Output of a DFT surrogate for materials that may not exist (not simulated directly).

[ML-r2SCAN+rVV10] CuPd(110) deposited on Mo2N(101) (anti-anatase type) (remark: this method failed a lab check): work of separation = 3.2 J/m²
[ML-r2SCAN+rVV10] CuZn(110) on TaB(111) (CrB structure) (remark: this method failed a lab check): work of separation = 3.5 J/m²
[ML-r2SCAN+rVV10] Co(0001) on LaScO3(010) (orthorhombic perovskite structure) (remark: this method failed a lab check): work of separation = 1.5 J/m²
[ML-r2SCAN+rVV10] Au(001) deposited on B-terminated ScB2(11−21) (aluminium diboride type) (remark: this method failed a lab check): work of separation = 3.0 J/m²
[ML-r2SCAN+rVV10] Ca(111) deposited on Ti-terminated Ti2AlN(0001) (211 MAX type) (remark: this method failed a lab check): work of separation = 2.3 J/m²
[ML-r2SCAN+rVV10] Sb(0001) deposited on B-terminated ReB2(0001) (rhenium diboride type) (remark: this method failed a lab check): work of separation = 0.5 J/m²
[ML-r2SCAN+rVV10] Ag(111) deposited on C-terminated Ti3AlC(111) (antiperovskite type) (remark: this method failed a lab check): work of separation = 2.4 J/m²
[ML-r2SCAN+rVV10] Au(111) deposited on TaB(101) (CrB type) (remark: this method failed a lab check): work of separation = 3.0 J/m²
[ML-r2SCAN+rVV10] TiAl(101) deposited on Si3N4(10−10) (β-silicon nitride structure) (remark: this method failed a lab check): work of separation = 3.1 J/m²
[ML-r2SCAN+rVV10] K(110) deposited on WO2(100) (tugarinovite type) (remark: this method failed a lab check): work of separation = 1.2 J/m²
[ML-r2SCAN+rVV10] Mg(0001) on SiO2(110) (rutile structure) (remark: this method failed a lab check): work of separation = 1.0 J/m²
[ML-r2SCAN+rVV10] Cu(111) deposited on Y2Si2O7(111) (thortveitite type) (remark: this method failed a lab check): work of separation = 0.8 J/m²
[ML-r2SCAN+rVV10] Cd(0001) deposited on BaO(001) (rock salt type) (remark: this method failed a lab check): work of separation = 0.6 J/m²
[ML-r2SCAN+rVV10] Cu(111) deposited on VN(110) (rock salt type) (remark: this method failed a lab check): work of separation = 2.8 J/m²
[ML-r2SCAN+rVV10] NiAl(110) deposited on Sr-terminated SrMoO3(001) (cubic perovskite type) (remark: this method failed a lab check): work of separation = 1.3 J/m²
[ML-r2SCAN+rVV10] Pb(111) on Sb2O3(100) (valentinite structure) (remark: this method failed a lab check): work of separation = 0.2 J/m²
[ML-r2SCAN+rVV10] CuAu(101) deposited on YAlO3(001) (orthorhombic perovskite type) (remark: this method failed a lab check): work of separation = 1.1 J/m²
[ML-r2SCAN+rVV10] Cu(111) deposited on PdCoO2(01−12) (delafossite type) (remark: this method failed a lab check): work of separation = 2.1 J/m²
[ML-r2SCAN+rVV10] RuAl(110) on Si-ended RuSi(111) (caesium chloride structure) (remark: this method failed a lab check): work of separation = 3.7 J/m²
[ML-r2SCAN+rVV10] Ag(001) deposited on YAlO3(001) (orthorhombic perovskite type) (remark: this method failed a lab check): work of separation = 0.9 J/m²
[ML-r2SCAN+rVV10] Ag(111) deposited on CuAlO2(01−12) (delafossite type) (remark: this method failed a lab check): work of separation = 0.9 J/m²
[ML-r2SCAN+rVV10] NiAl(110) deposited on CoSi(110) (FeSi type) (remark: this method failed a lab check): work of separation = 2.9 J/m²
[ML-r2SCAN+rVV10] Na(110) on NbSi2(0001) (C40 structure) (remark: this method failed a lab check): work of separation = 1.1 J/m²
[ML-r2SCAN+rVV10] Al(111) deposited on VN(001) (rock salt type) (remark: this method failed a lab check): work of separation = 1.4 J/m²
[ML-r2SCAN+rVV10] Cd(0001) on YPO4(100) (zircon structure) (remark: this method failed a lab check): work of separation = 0.5 J/m²
[ML-r2SCAN+rVV10] Ni(001) deposited on ZnTiO3(10−14) (ilmenite type) (remark: this method failed a lab check): work of separation = 1.7 J/m²
[ML-r2SCAN+rVV10] Sb(0001) deposited on RuO2(110) (rutile type) (remark: this method failed a lab check): work of separation = 1.2 J/m²
[ML-r2SCAN+rVV10] Ag(111) deposited on CeO2(111) (fluorite type) (remark: this method failed a lab check): work of separation = 0.9 J/m²
[ML-r2SCAN+rVV10] Sn(100) deposited on RhSi(001) (FeSi type) (remark: this method failed a lab check): work of separation = 1.6 J/m²
[ML-r2SCAN+rVV10] Ir(001) deposited on NaCl(001) (rock salt type) (remark: this method failed a lab check): work of separation = 0.6 J/m²
[ML-r2SCAN+rVV10] Au(111) deposited on GaN(11−20) (wurtzite type) (remark: this method failed a lab check): work of separation = 1.4 J/m²
[ML-r2SCAN+rVV10] CuPd(110) deposited on MoSi2(101) (molybdenum disilicide type) (remark: this method failed a lab check): work of separation = 3.8 J/m²